Estimated by a model fitted to DFT

compound, method, work of interfacial separation [J/m^2]
tetragonal NbRu(111) on tetragonal TiAlN2(001) [rock salt (100)], ML-r2SCAN+rVV10, 3.4
trigonal Ta2C(01-11) on tetragonal Mo5Si3(101), ML-r2SCAN+rVV10, 4.66